Surrogate-model predictions for known or invented materials (not first-principles results)

La21Zr9.9Si5.9O63.2 glass by ML-r²SCAN+rVV10 (remark: a learned potential made the glass) -> Young's modulus 91 GPa
Zr13.2Al10.6Ti8.4Sr4.4O63.4 glass by ML-r²SCAN+rVV10 (remark: a learned potential made the glass) -> Young's modulus 119 GPa
amorphous Ca63B21Si8Zr8 by ML-r2SCAN (remark: a learned potential made the glass; the modulus is about 15% above a fully relaxed glass's) -> Young's modulus 25.9 GPa
Ga15.1Sn13.3Ge7.5O64.2 glass by ML-r²SCAN+rVV10 (remark: a learned potential made the glass) -> Young's modulus 113 GPa
arsenic-antimony-selenium glass (10 at.% As, 36 at.% Sb and 54 at.% Se) by ML-r²SCAN+rVV10 (remark: a learned potential made the glass) -> Young's modulus 19.3 GPa
amorphous In57W32Ga11 oxide by ML-r²SCAN+rVV10 (remark: a learned potential made the glass) -> Young's modulus 77 GPa
amorphous Ca61Pd39 oxide by ML-r²SCAN+rVV10 (remark: a learned potential made the glass) -> Young's modulus 69 GPa
Si30.8Zn3.8O65.4 glass by ML-r²SCAN+rVV10 (remark: a learned potential made the glass) -> Young's modulus 63 GPa
glassy silver-indium-germanium (86 at.% Ag, 10 at.% In and 4 at.% Ge) by ML-r²SCAN+rVV10 (remark: a learned potential made the glass) -> Young's modulus 57 GPa
Sr20Ta15.5Al2.3O62.2 glass by ML-r²SCAN+rVV10 (remark: a learned potential made the glass) -> Young's modulus 66 GPa
germanium-selenium-sulfur glass (31 at.% Ge, 23 at.% Se and 46 at.% S) by ML-r²SCAN+rVV10 (remark: a learned potential made the glass) -> Young's modulus 14.1 GPa
glassy iron-cobalt-calcium-tungsten (45 at.% Fe, 32 at.% Co, 15 at.% Ca and 8 at.% W) by ML-r2SCAN (remark: a learned potential made the glass; the modulus is about 15% above a fully relaxed glass's) -> Young's modulus 92 GPa